Estimated by a model fitted to DFT

Q: What does surrogate r2SCAN+rVV10 give for SrRuO3(010) with a Ti2O(01-11) overlayer?
A: The work of separation is 4.87 J/m².

Q: What does surrogate r2SCAN+rVV10 give for Fm-3m CoSi2(110) on R3m GeTe(11-20) (remark: this method failed a lab check: work of separation)?
A: The work of separation is 1.43 J/m².

Task: estimate the surrogate r2SCAN+rVV10 result for P6422 TaSi2(10-10) on Fm-3m Co2FeSi(110).
Answer: work of separation 4.17 J/m²

Q: What does surrogate r2SCAN+rVV10 give for Fm-3m CaSe(100) on I-42d CuAlTe2(110)?
A: The work of separation is 0.46 J/m².

Q: What does surrogate r2SCAN+rVV10 give for P63/mmc Hf2S(0001) on C2/m Ni3Sn4(20-1)?
A: The work of separation is 3.41 J/m².

Q: What does surrogate r2SCAN+rVV10 give for Pd3S(111) with a Ru7B3(10-10) overlayer?
A: The work of separation is 3.69 J/m².

Task: estimate the surrogate r2SCAN+rVV10 result for P4/mmm TiAl(101) on Fm-3m Au(100).
Answer: work of separation 3.58 J/m²

Q: What does surrogate r2SCAN+rVV10 give for AgInS2(110) with a Bi2TeO6(110) overlayer?
A: The work of separation is 1 J/m².

Task: estimate the surrogate r2SCAN+rVV10 result for V3Ge(100) with a FePd(001) overlayer.
Answer: work of separation 5.38 J/m²

Task: estimate the surrogate r2SCAN+rVV10 result for PtTe(0001) with a Ho(10-10) overlayer.
Answer: work of separation 2.26 J/m²

Q: What does surrogate r2SCAN+rVV10 give for Ta-terminated aluminium diboride-type TaB2(0001) with a Nb(110) overlayer (remark: this method has passed no lab check, and failed one on pairs that react)?
A: The work of separation is 5.4 J/m².

Task: estimate the surrogate r2SCAN+rVV10 result for Ta2C(0001) with an YCu5(11-21) overlayer.
Answer: work of separation 4 J/m²

Q: What does surrogate r2SCAN+rVV10 give for ZrAl3(001) with a ScSb(100) overlayer?
A: The work of separation is 1.9 J/m².

Q: What does surrogate r2SCAN+rVV10 give for fluorite-type PbF2(111) with an Y(0001) overlayer (remark: this method failed a lab check: a work of adhesion's change between two substrates)?
A: The work of separation is 2.69 J/m².

Q: What does surrogate r2SCAN+rVV10 give for ThIr5(10-10) with a NiGe(011) overlayer?
A: The work of separation is 3.8 J/m².

Q: What does surrogate r2SCAN+rVV10 give for Ti2O(10-10) with an Ag3Sn(001) overlayer?
A: The work of separation is 3.47 J/m².